Machine-learning estimates, not calculations

KLaS2(10-14)/GaSb(110) by surrogate r²SCAN+rVV10 → ideal work of separation 0.5 J m-2
Y5Ge3(10-10)/Zn2SnO4(100) [spinel (110)] by surrogate r²SCAN+rVV10 (remark: this method failed a lab check: work of separation) → ideal work of separation 3.2 J m-2
TiB2(10-11)/Zr3Al3C5(0001) by surrogate r²SCAN+rVV10 → ideal work of separation 2.5 J m-2
NiAl(110)/KMgH3(110) by surrogate r²SCAN+rVV10 (remark: this method failed a lab check: work of separation) → ideal work of separation 1.3 J m-2
Pd3Te2(110)/Hf2Si(101) by surrogate r²SCAN+rVV10 → ideal work of separation 3.6 J m-2
VRh3(100)/Pd3B(001) by surrogate r²SCAN+rVV10 → ideal work of separation 4.1 J m-2
Mn2Au(001)/TaN(10-10) (P-6m2) by surrogate r²SCAN+rVV10 → ideal work of separation 2.7 J m-2
tetragonal GeO2(110)/Ba2Bi2O5(011) by surrogate r²SCAN+rVV10 → ideal work of separation 0.9 J m-2
NdTe(100)/GaP(110) by surrogate r²SCAN+rVV10 (remark: this method failed a lab check: work of separation) → ideal work of separation 0.9 J m-2
AlGaAs2(100) [zincblende (110)]/Cu2GeSe3(010) by surrogate r²SCAN+rVV10 → ideal work of separation 1.6 J m-2
Zr3Al3C5(0001)/Ba3Nb2O8(01-12) by surrogate r²SCAN+rVV10 (remark: this method failed a lab check: work of separation) → ideal work of separation 1.1 J m-2
VB(010)/GaP(100) by surrogate r²SCAN+rVV10 (remark: this method failed a lab check: work of separation) → ideal work of separation 3.6 J m-2